Formula & Space group & Method & Predicted band-gap energy [eV] \\
\hline
Rb2ScPaNi3PtS9 & R3m & ML-hybrid DFT (HSE06) & 1.61 \\